Estimated by a model fitted to DFT

Compound  Space group  Case  Theory  Remark  Result
diamond (C)  -  interstitial Mn beside Ti at a C site  ML-predicted HSE06  -  binding energy (positive if they attract) (Fermi level at the conduction band's bottom) 2.39 eV
Hf0.5Zr0.5O2 in hafnia's polar orthorhombic form, with Hf and Zr in alternate (001) planes  -  B on Hf's site next to Mg on Hf's site  ML-estimated HSE06  shallow levels aren't counted  transition level above valence band (-1/-3) 1.75 eV
GeO2  P42/mnm  interstitial chromium diffusion, rutile, charge +2  surrogate HSE06  -  hopping barrier for long-range diffusion 0.91 eV
low quartz (SiO2)  -  interstitial copper paired with a copper atom at an interstitial site  ML-predicted HSE06  -  energy gain upon Cu_i(-1) + Cu_i(+1) → Cu_i–Cu_i(0) 2.58 eV
α-Al2O3  -  nearest-neighbor pair of a lithium atom at an interstitial site and chlorine replacing an oxygen atom  estimated HSE06  shallow levels aren't counted  location of ε(+2/0) above the valence band edge 6.92 eV
silicon  -  Ga on Si's site next to Pd on Si's site  estimated HSE06  -  binding energy with the Fermi level at the valence band's top 1.2 eV
wurtzite AlN  -  Nb-on-Al substitution and C substituting for N side by side  estimated HSE06  -  complex binding energy for total charge 0 1.17 eV
beta-Si3N4  -  Si vacancy paired with Re substituting for Si at nearest-neighbour distance  ML-predicted HSE06  -  binding energy (positive if they attract) (Fermi level at mid-gap) 2.56 eV
4H-SiC  -  Zn on Si's site next to a vacancy of C  ML-estimated HSE06  shallow levels aren't counted  thermodynamic charge transition level (0/-1) from the valence band 2.46 eV
zinc-blende ZnTe  -  mobile interstitial Ag with charge +2  ML-r2SCAN  -  migration barrier 0.47 eV
baddeleyite-type HfO2  -  extra, interstitial lithium atom paired with interstitial manganese  surrogate HSE06  -  equilibrium binding energy at the conduction band's bottom 0.31 eV
sphalerite ZnSe  -  nearest-neighbor pair of Si replacing a Zn atom and P at a Zn site  surrogate HSE06  shallow levels aren't counted  +3/+1 level, VBM-referenced 1 eV
C-type Y2O3  -  complex of the Ga_Y substitutional defect and Ge substituting for Y at nearest-neighbour separation  surrogate HSE06  shallow levels aren't counted  E_C − ε(-2/-3) 0.53 eV
zinc-blende AlAs  -  Br occupying one As site adjacent to an extra H atom between lattice sites  ML-predicted HSE06  -  binding energy evaluated at the conduction band's bottom 0.55 eV
zinc-blende GaP  -  Al on Ga's site next to interstitial Na  estimated HSE06  -  equilibrium binding energy at the valence band's top 0.01 eV
zinc blende Si0.5Ge0.5  -  pair made of a fluorine-on-silicon substitution and a vanadium-on-germanium substitution, ordered alloy structure  ML-DFT-HSE06  shallow levels aren't counted  transition level above valence band (-1/-2) 1 eV